Estimates from a network trained on simulations for materials that may not exist (not first-principles results)

With ML-r²SCAN with HSE06 band edges, we obtain for LaPb3 on top of ZnTe(001) (remark: this method failed a lab check) an n-type SBH of 0.71 eV.